Cmcm VB(111) on Pnma SrSnO3(010) | ML-r2SCAN+rVV10 with HSE06 band edges (remark: this method failed a lab check) | n-type Schottky barrier height 0.35 eV
rutile-type RuO2(110) on monoclinic SrAl4O7(001) | ML-r2SCAN+rVV10 with HSE06 band edges (remark: this method failed a lab check) | n-type Schottky barrier height 3.56 eV